Surrogate-model predictions

When B on C's site next to Li on C's site in 4H-SiC (P63mc) is calculated with ML-HSE (remark: shallow levels aren't counted), the transition level above valence band (+1/0) is 0.98 eV.
We ran ML-predicted HSE on Ca on Hf's site next to Ni on Hf's site in monoclinic HfO2 (P21/c) (remark: shallow levels aren't counted) and found that its transition level above valence band (-4/-5) is 5.59 eV.